zirconium in P6/mmm, hexagonal, dilute Sn impurity
functional: ML-r²SCAN
heat of solution from its element: -1.2 eV

face-centered cubic gold, dilute Co impurity
functional: ML-r²SCAN
heat of solution from its element: 0.6 eV

tin in I4_1/amd, tetragonal, dilute Sb impurity
functional: ML-r²SCAN
heat of solution from its element: 0.2 eV

rhodium in Fm-3m, cubic, dilute Zr impurity
functional: ML-r²SCAN
heat of solution from its element: -2.3 eV